Estimates, from a fitted model

# ML-estimated bandgap [eV]; ML-estimated average atomic volume [Å^3]; ML-estimated Debye temperature [K]
CrSb2Pb6O12 = 2.22, 15.46, 245
Y3SiAgO7 = 4.37, 12.98, 440
SrNa1.12Ag0.88GeS4 = 2.50, 23.0, 250
Na0.2K0.8Ag2PS4 = 2.91, 22.5, 223
K3PrHg2Sb2Se8 = 1.76, 29.6, 159
EuKGeSe4 = 1.39, 28.8, 164
SnAgGaSe4 = 1.57, 26.1, 193
CrOF = 3.24, 10.75, 559
ordered Rb1.5Li0.5O = 2.81, 21.7, 198
BaTaNS2 = 1.30, 20.6, 275
BiCaNO = 1.42, 16.94, 263
SnNi2Ga6Ho6Se21 = 1.35, 24.2, 229
Na3SbSSe3 = 2.14, 25.8, 177
Ca0.98Pb0.02CoTi2O6 = 2.01, 10.78, 596
Te5Si = 0.49, 33.1, 144
ZnYRb3Sb4S10 = 2.01, 27.6, 200
K0.7Rb1.3LiVS4 = 2.13, 26.7, 207
Eu3Ge2Se6 = 1.69, 27.3, 198
NdZnAsO0.92S0.08 (No. 129) = 1.84, 18.57, 316
CuCaSeF = 2.92, 16.76, 303
Ge2Se3 = 1.91, 26.2, 171
Ga5GeTl4Se12 = 2.07, 27.5, 168
KSbO2 (I41/amd) = 2.85, 19.11, 240
Sn0.94Ti0.06O2 = 3.91, 11.79, 556